{"compound": "C13H18N4Te", "space_group": "Cmmm, orthorhombic", "method": "ML-r2SCAN + SOC", "band gap E_g including spin-orbit coupling (r2SCAN) [eV]": 2.05}
{"compound": "Cu2MgRb2Te4Zn", "space_group": "Pm, monoclinic", "method": "ML-DD-r2SCANH with spin-orbit coupling", "lowest direct band-to-band transition energy minus band gap in DD-r2SCANH [eV]": 0.010}